{"compound": "Co2B (101) on top of ScPtSb (100)", "method": "ML-r2SCAN+rVV10", "remark": "this method failed a lab check", "work of separation [J/m2]": 2.7}
{"compound": "Ti3Al (0001) on top of MgBe2N2 (0001)", "method": "ML-r2SCAN+rVV10", "remark": "this method failed a lab check", "work of separation [J/m2]": 1.6}
{"compound": "SnNb2O6 (100) on top of FeSe2 (010)", "method": "ML-r2SCAN+rVV10", "remark": "this method failed a lab check", "work of separation [J/m2]": 0.4}
{"compound": "HoTe (100) on top of HfH2 (101)", "method": "ML-r2SCAN+rVV10", "remark": "this method failed a lab check", "work of separation [J/m2]": 1.2}